Neural-network predictions for possibly hypothetical materials

formula; space group; method; shear modulus of elasticity [GPa]
rhombohedral Al8C3N4; R-3m; ML-DFT (r2SCAN); 120
orthorhombic Mg2CuSr3; Pmm2; ML-DFT (r2SCAN); 10.7